| formula | space group | method | remark | result |
|---|---|---|---|---|
| SmYSn intermetallic | I4/mmm, no. 139 | ML-r2SCAN | - | volume 30.5 Å³ per atom |
| Zr<sub>3</sub>NbAl<sub>2</sub>C<sub>2</sub> (zirconium niobium aluminum carbide) | P3m1, no. 156 | ML-r2SCAN | - | elastic constant (C33) 251 GPa |
| NpVO<sub>5</sub> (neptunium vanadium oxide) | R3, no. 146 | ML-r²SCAN+U | - | estimated band gap with spin-orbit coupling 1.11 eV |
| ZnPPtSe5 | C2/m | ML-r²SCAN+rVV10 | probably metallic, and in good metals electrons carry most of the heat | minimum lattice thermal conductivity 0.403 W/(m K) |